crystal & symmetry & functional & ħω of the lowest plasmon [eV] \\
\hline
La3Hf8Nb2In13Cu2 & C2/m & ML-r²SCAN & 13.5 \\